Machine-learned estimates follow: all values approximate what the named method would give, and none is a calculation or measurement. Some random noise has been added.

In this work, the segregation energy (final minus initial energy as the dopant leaves the semiconductor interior for the best interface site) for one Hf atom in an interstitial position where Cd (hcp) meets Si(111) (remark: an idealized interface) at the ML-r2SCAN level is -1.8 eV.
Note on interstitial S adjacent to an Au interstitial defect in zinc-blende ZnS (F-43m, no. 216): binding energy (positive if they attract) (between neutral defects) with ML-HSE06 is 1.09 eV.
The E_bind (energy released on pairing) for neutral defects for the In_Si–Nb_Si pair in zinc blende SiGe (ordered mixed crystal), according to ML-HSE06, is 1.37 eV.
Result for an interstitial Mo atom bound to the Si3V complex in diamond-cubic Ge (Fd-3m) (remark: all defects neutral), ML-HSE06 level, binding energy of the added interstitial: 3.7 eV.
Q: What is the ML-r2SCAN segregation energy per atom (most stable interface position minus a position inside the semiconductor) for one Ni atom in an interstitial position in the interfacial region of alpha-FeSi2/Si(100) (remark: an idealized interface)? A: about -1.13 eV.
Density functional theory with ML-HSE06 puts the binding energy Eb for neutral defects (energy released on pairing) for the cadmium–silver complex (CdIn–AgIn) in indium phosphide at 0.09 eV.
